Predictions of a model fitted to DFT for known or invented materials.

Task: estimate the ML-r2SCAN meta-GGA result for Ca2Ru3Ir3Si4 in #10.
Answer: intensity reflection coefficient at 633 nm 50.2 %

Q: What does ML-r2SCAN meta-GGA give for FeMn3N4 in Pm?
A: The resistivity scaling figure of merit ρλ for the best axis is 28.8 ×10⁻¹⁶ Ω m².

Task: estimate the ML-r2SCAN+rVV10 result for Mg8TeSO6 in #160.
Answer: basal-plane hole effective mass 0.54 m₀

Q: What does ML-r2SCAN meta-GGA give for Ta6Ga2CS in Fm-3m?
A: The elastic stiffness constant C11 is 314 GPa.

Task: estimate the ML-r2SCAN meta-GGA result for La3Y2Mn20Zn40 in Pmmn.
Answer: N(E_F) 0.403 per eV per atom

Task: estimate the ML-r2SCAN shifted to the HSE06 gap result for CaSrSi in #216.
Answer: ideal solar cell efficiency for a 0.5 μm thick absorber with direct absorption only 30.5 %

Q: What does ML-r2SCAN+rVV10 shifted to the HSE06 gap give for C11H16N2O5Te in #2?
A: The photon energy at which the direct absorption coefficient reaches 1 μm⁻¹ is 4.25 eV.

Task: estimate the ML-r2SCAN meta-GGA result for Pt5B2 in #15.
Answer: elastic stiffness constant C66 59.6 GPa

Q: What does ML-r2SCAN meta-GGA give for V2Hg in #139?
A: The universal elastic anisotropy index is 1.28.

Task: estimate the ML-r2SCAN meta-GGA result for Sn7TeH16 in #12 (at a temperature of 300 K).
Answer: κ_ph ∥ c 0.91 W/(m K)

Q: What does ML-r2SCAN+rVV10 give for CsRbSiTe3 in #14?
A: The minimum lattice thermal conductivity is 0.222 W/(m K).

Task: estimate the ML-r2SCAN meta-GGA result for a neutral Mn vacancy in MnCo4Ir5 in R-3m.
Answer: vacancy-induced change in total magnetic moment 3.485 Bohr magnetons